Predictions of a model fitted to DFT for possibly hypothetical materials (not simulated directly):

Calculations on Sc₂Cu₃Mn₃ in #47 with ML-r²SCAN yield a 700–1350 nm absorption cross section per volume of a sphere in water in the small-particle limit of 6.66 μm²/μm³.
Calculations on Nb3Ga9CuAu3 in P2/m with ML-r²SCAN yield an interband contribution to ε2 at 0.5 eV of 47.
Calculations on MoWCuO₆ in #7 with ML-r²SCAN+U and HSE06 yield a largest piezoelectric energy harvesting (PEH) figure of merit of 2.62 GPa.
Calculations on La₃Ag₆GeBi₃Sb₁₅ in #99 with ML-r²SCAN+rVV10 yield a Debye temperature (ΘD) of 207 K.
Calculations on NiCu₅La in #119 with ML-r²SCAN yield a luminous transmittance T_lum for a 10 nm thin film of 25.0 %.
Calculations on Zr24FeCo3Os3 in P63/mmc with ML-r²SCAN yield a 700–1350 nm absorption cross section per volume of a sphere in water in the small-particle limit of 4.08 μm²/μm³.
Calculations on CrGe₂ in #139 with ML-r²SCAN yield an imaginary permittivity ε″ at 633 nm of 28.9.
Calculations on Ru2Rh6Pt in C2/m with ML-r²SCAN yield a 400–700 nm absorption cross section per volume of a sphere in water in the small-particle limit of 6.04 μm²/μm³.